Output of a DFT surrogate for possibly hypothetical materials

- amorphous P20S38Sb15Ti27: ML-r²SCAN+rVV10 (remark: a learned potential made the glass) energy of formation -0.7 eV atom⁻¹
- amorphous Co8K40W52: ML-r2SCAN meta-GGA (remark: a learned potential made the glass) energy of formation 0.3 eV atom⁻¹
- amorphous B0.84Y0.08Al0.08O1.5: ML-r²SCAN+rVV10 (remark: a learned potential made the glass) energy of formation -2.7 eV atom⁻¹
- amorphous Si0.96Sc0.04O1.98: ML-r²SCAN+rVV10 (remark: a learned potential made the glass) energy of formation -3.0 eV atom⁻¹